Values estimated by a neural network for real and hypothetical materials

We ran ML-r2SCAN+rVV10 with HSE06 band edges on Pm-3m Ba3SnO(110) on Pnma Sb2Se3(100) (remark: this method failed a lab check) and found that its electron Schottky barrier is 0.22 eV. When amorphous SiO2/HfO2 with an oxide layer of 75% Cs and 25% Te is calculated with ML-DFT (r2SCAN) (remark: a learned potential made the glass; this method failed a lab check; the HfO2 is largely crystalline), the threshold voltage shift is -1.826 V. We ran ML-DFT (r2SCAN) on the P2SiZn(001) surface (C2/m) and found that its surface energy σ is 0.49 J m⁻². When the Sr–P exchange defect in P4Sr3 (Fdd2) (charge: 0) is calculated with ML-DFT (r2SCAN), the E_f (close antisite pair) is 3.77 eV. We ran ML-r2SCAN+rVV10 with HSE06 band edges on the cubic TiW(100) [bcc (100)]/hexagonal MgTe(11-20) interface (remark: this method failed a lab check) and found that its electron Schottky barrier is 0.99 eV. When the Cu2GaSe3(011) surface (Imm2) is calculated with an ML model of the study of adsorption in HSE06 (starting from r2SCAN's structures), the E_ad of H using HSE06 is -0.35 eV. When monolayer MoSi2N4 supported on Ag(100) is calculated with ML-r2SCAN+rVV10 with HSE06 band edges (remark: this method failed a lab check), the electron Schottky barrier is 0.09 eV. When Mg3S6Si2 (P-31c) is calculated with ML-hybrid DFT (HSE06), the predicted E_g is 3.66 eV. When Ru in dilute solid solution in bcc Sb is calculated with ML-DFT (r2SCAN), the solution energy E_sol (elemental solute reference) is 0.46 eV. We ran ML-DFT (r2SCAN) on the As4Nb5(310) surface (I4/m) and found that its WF is 4.20 eV. We ran ML-r2SCAN with HSE06 band edges on the NiB/InGaP2(001) interface (remark: this method failed a lab check) and found that its electron Schottky barrier is 0.86 eV. When C6H8O5 (P2/c) is calculated with ML-r2SCAN+rVV10, the m_h* is 7.3 mₑ. When Ba in dilute solid solution in Sc (P63/mmc) is calculated with ML-DFT (r2SCAN), the solution energy E_sol (elemental solute reference) is 2.05 eV. We ran ML-r2SCAN with HSE06 band edges on a Mg substitutional on Al in AlLaO3 (Cmcm) (at the defect's most favorable μ limit) (remark: further charges may be stable) and found that its defect formation energy at mid-gap is 0.27 eV. We ran ML-r2SCAN+rVV10 on Ca4MnS19Si7 (P-1) and found that its m_h* is 13.3 mₑ. We ran ML-DFT (r2SCAN) on As2CaKMn (P-3m1) and found that its shear modulus is 18.1 GPa.